CuAu(101) on MoO2(100) (tugarinovite structure) by ML-r²SCAN+rVV10 (remark: this method failed a lab check) -> ideal work of separation 1.2 J m⁻²